All results below come from a machine-learned surrogate that estimates what the named method would give; none is a calculation or measurement. Some random noise has been added.

At the estimated HSE06 level, the attachment energy (one extra neutral interstitial joining a neutral cluster, positive if bound) for an extra Ti atom between lattice sites attached to a vacancy decorated with three P on adjacent substitutional sites in silicon is about 2.7 eV.
If you need the energy of segregation (dopant at the optimal interface site minus dopant in the semiconductor) for a substitutional Be atom at the junction of TiCu2Al (relaxed from COD 1541231) and Si(111) (remark: an idealized interface), estimated r2SCAN gives -2.4 eV.
With the estimated r2SCAN+rVV10 functional, the relaxed adhesion energy (work per area to split the interface, minimized over which surface keeps the impurity) for the Ta(110)/HfO2(001) (tetragonal zirconia structure) interface after the addition of 2.6 atoms of Cl per square nanometre (remark: this method failed a lab check: a work of adhesion's change between two substrates) works out to 0.94 J/m2.
Within estimated r2SCAN, the bulk-to-interface segregation energy for N at a site normally held by Si placed at the amorphous Y0.8Sr0.2O1.4-on-Si(001) interface (remark: an idealized interface; a learned potential made the glass) comes to -1.63 eV.
The estimated HSE06 value of the binding energy (cost of moving the two defects far apart, all species neutral) for the F_O substitutional defect in the first coordination shell of C substituting for O in rock-salt MgO is about 4.7 eV.
For B substituting for Si in the interfacial region of Ni (fcc)/SiGe(110) (remark: an idealized interface), the estimated r2SCAN interface segregation energy (lowest-energy interface site minus semiconductor bulk site) is -0.7 eV.
With estimated r2SCAN+rVV10, the relaxed work of separation (impurity left on the energetically preferred surface) for the W(110)/WSi2(101) (molybdenum disilicide structure) interface with 6.2 S atoms per square nanometre (remark: this method has passed no lab check, and failed one on pairs that react) is about 1.4 J/m².
Within the estimated r2SCAN approximation, the segregation energy (best interface site versus semiconductor bulk, negative values favour pile-up) for the FeGe/Ge(110) interface with an interstitial Ni atom (remark: an idealized interface) takes the value -1.5 eV.
